Estimates, from a fitted model

Columns: ML-estimated refractive index; ML-estimated total thermal conductivity [W/(cm K)]
Al9 Ga1 Ni3 O18: 1.8 0.068
Os3RuS8: 3.9 0.158
Ba0.3096Cd0.2064Mn0.398Sr0.085F2: 1.5 0.0117
As1 H2 K1 S4: 2.0 0.0133
Ge12 Mn2 O31 Pb4: 1.9 0.0191
Ca0.35Ba0.0198Sr0.3102Zn0.32F2: 1.4 0.0166
Be2 Bi2 O5: 2.2 0.0258
Ba1 O4 Sm2: 2.0 0.0191
Al5 Nd3 O12: 1.9 0.083
TePbO4: 2.2 0.0203
Ge4 Mn2 Na6 O16 Se1: 1.6 0.0200
F2: 1.4 0.0233
cubic F3 H4 N1 Ni1 (Pm-3m): 1.5 0.0295
hexagonal In0.4Fe0.6N (P63mc): 3.6 0.235
LaSb0.02Bi1.98IO4: 2.6 0.0124
AgP(HO2)2: 1.6 0.0111